# Neural-network predictions for real and hypothetical materials

compound, symmetry, functional, interband ε2 (3 eV)
Sr4Hf3Ni, "P63/mmc, hexagonal", ML-r²SCAN+rVV10, 6.77